compound  method  remark  result
MgS1−xTex (x = 0.5625)/AlAs1−xSbx (x = 0.4375) heterostructure (substrate: GaAs0.0625Sb0.9375(001))  ML-HSE06+SOC  this method failed a lab check  valence band offset Ev(MgS0.4375Te0.5625) − Ev(AlAs0.5625Sb0.4375) -1.1 eV
In0.5Al0.0625Ga0.4375As/GaAs1−xSbx (x = 0.4375) heterostructure (substrate: Ge(110))  ML-HSE06+SOC  this method failed a lab check  valence band offset Ev(In0.5Al0.0625Ga0.4375As) − Ev(GaAs0.5625Sb0.4375) -0.4 eV
In0.75Ga0.25As0.1875P0.8125/HgxCd1−xS (x = 0.1875) heterostructure (substrate: InP(001))  ML-HSE06+SOC  this method failed a lab check  valence band offset Ev(In0.75Ga0.25As0.1875P0.8125) − Ev(Hg0.1875Cd0.8125S) 0.8 eV
InxAl1−xN (x = 0.125)/In0.125Al0.375Ga0.5N heterostructure (substrate: GaN(0001))  ML-HSE06+SOC  this method failed a lab check  valence band offset Ev(In0.125Al0.875N) − Ev(In0.125Al0.375Ga0.5N) -0.3 eV
In0.25Ga0.75As0.25Sb0.75/gallium antimonide heterostructure (substrate: InAs(110))  ML-HSE06+SOC  this method failed a lab check  valence band offset Ev(In0.25Ga0.75As0.25Sb0.75) − Ev(GaSb) -0.1 eV
germanium/Si0.46875Ge0.46875Sn0.0625 heterostructure (substrate: In0.75Al0.25As(001))  ML-HSE06+SOC  this method failed a lab check  valence band offset Ev(Ge) − Ev(Si0.46875Ge0.46875Sn0.0625) 0.2 eV
AlAs/AlAs0.5625P0.4375 on GaAs0.875Sb0.125(001)  ML-HSE06+SOC  this method failed a lab check  valence band offset Ev(AlAs) − Ev(AlAs0.5625P0.4375) 0.1 eV
InxGa1−xP (x = 0.125)/AlxGa1−xP (x = 0.25) heterostructure (substrate: GaP(001))  ML-HSE06+SOC  this method failed a lab check  valence band offset Ev(In0.125Ga0.875P) − Ev(Al0.25Ga0.75P) 0.2 eV